Estimated by a model fitted to DFT

Pd3Sn (100) [Pm-3m] grown on CoAl (110) [Pm-3m] by ML-predicted r²SCAN+rVV10 → work of separation 3.9 J m-2
TaB (001) [Cmcm] grown on GaPO4 (0001) [P3_121] by ML-predicted r²SCAN+rVV10 (remark: this method failed a lab check: work of separation) → work of separation 2.8 J m-2
film of CuAu (101) on MoSi2 (101) (molybdenum disilicide type) by ML-predicted r²SCAN+rVV10 (remark: this method has passed no lab check, and failed one on pairs that react) → work of separation 2.9 J m-2
Fm-3m Cu(111) on Pm-3m MgAg(111) by ML-predicted r²SCAN+rVV10 → work of separation 2.3 J m-2
Pm-3m Ni3Si(110) on R-3 Ba2BiSbO6(11-20) by ML-predicted r²SCAN+rVV10 (remark: this method failed a lab check: work of separation) → work of separation 2.1 J m-2
Rh (111) [Fm-3m] grown on Ca4As2O (001) [I4/mmm] by ML-predicted r²SCAN+rVV10 (remark: this method failed a lab check: work of separation) → work of separation 2 J m-2
Cu3Ge (100) [Pmmn] grown on HfTe3 (001) [P2_1/m] by ML-predicted r²SCAN+rVV10 → work of separation 0.8 J m-2
Rh(001) on MgB2(10−11) (aluminium diboride structure) by ML-predicted r²SCAN+rVV10 (remark: this method has passed no lab check, and failed one on pairs that react) → work of separation 4.5 J m-2
TiB2 (10-12) [P6/mmm] grown on LuNbO4 (110) [C2/c] by ML-predicted r²SCAN+rVV10 (remark: this method failed a lab check: work of separation) → work of separation 2.5 J m-2
GaF3 (10-14) [R-3c] grown on Li2S (110) [Fm-3m] by ML-predicted r²SCAN+rVV10 → work of separation 1.3 J m-2
ScB12 (111) [Fm-3m] grown on Na3As (10-10) [P6_3/mmc] by ML-predicted r²SCAN+rVV10 (remark: this method failed a lab check: work of separation) → work of separation 1.2 J m-2
SrTl (100) [Pm-3m] grown on YIr2 (100) [Fd-3m] by ML-predicted r²SCAN+rVV10 → work of separation 2.4 J m-2